Surrogate-model predictions (not first-principles results):

Calculations on TiIr$_{3}$Al$_{2}$ (P4/mmm) with ML-r²SCAN yield a bulk modulus of 249 GPa.

Calculations on TiNi$_{8}$ (I4/mmm) with ML-r²SCAN yield a bulk modulus of 215 GPa.